A fitted model's guesses for possibly hypothetical materials

formula  symmetry  functional  elastic constant C33 [GPa]
ZnInAlSe2S2  C2  ML-r²SCAN  70
Ho3BAl3Ge2  P-62m  ML-r²SCAN  185
Zr2RhGa8  P4/mmm  ML-r²SCAN  181
PdSeI2  P-1  ML-r²SCAN+rVV10  36
Ca4NpCo3GeO14  P-31c  ML-r²SCAN+U  264
Ag6Ge5  Cm  ML-r²SCAN  103
Ni4AgGe4Rh3  P-3m1  ML-r²SCAN  228
ZnCo2CuAg2F12  Cc  ML-r²SCAN+U  73
IrNi6Ag  P4/mmm  ML-r²SCAN  281
Mg5Zr3Zn6In7Sb3Pd3  Cmmm  ML-r²SCAN  128
Ti7NbGaC4Se  P63mc  ML-r²SCAN  322
Y2Ir2Zn3  C2/m  ML-r²SCAN  162
Sr2Ac2MnRu3O12  P1  ML-r²SCAN  255
La2YPt4Al4  P-62m  ML-r²SCAN  163
Ho4MnS2  Cmcm  ML-r²SCAN+rVV10  126
Sc5Rh6Cu  Immm  ML-r²SCAN  238
MnCoIrAl  P4/nmm  ML-r²SCAN  295
HfCuGa6  P4/mmm  ML-r²SCAN  150
Sc3Ag2Ga4  C2/m  ML-r²SCAN  152
Y2Ge3  Ibam  ML-r²SCAN  142
PrAgTl  P63/mmc  ML-r²SCAN  69
Ba2AlO4  P21/m  ML-r²SCAN+rVV10  90
AuRu(PO4)2  C2/m  ML-r²SCAN  90
BaSrMo2P4O16  C2/m  ML-r²SCAN+U  113
Ta4CoRh5  P-1  ML-r²SCAN  375
KNd2Cr5Te13  R-3m  ML-r²SCAN+rVV10  34
ScFe4Al3  R-3m  ML-r²SCAN  243
Y2RuAl8  P4/mmm  ML-r²SCAN  196
CaPtSn3  I4mm  ML-r²SCAN  103
C11H9Cl2NO5  P-1  ML-r²SCAN+rVV10  30
VRh6Pt5  Cmmm  ML-r²SCAN  403
K3AlSe3  P21/c  ML-r²SCAN+rVV10  36